Surrogate-model predictions

{"formula": "Cmcm NbB(010) on R-3c LaCuO3(11-20)", "xc": "estimated r2SCAN+rVV10", "work of separation W_sep [J m-2]": 5.36}
{"formula": "Ir2P(100) (Fm-3m) grown on Pr2O3(100) (Ia-3)", "xc": "estimated r2SCAN+rVV10", "remark": "this method failed a lab check: work of separation", "work of separation W_sep [J m-2]": 2.02}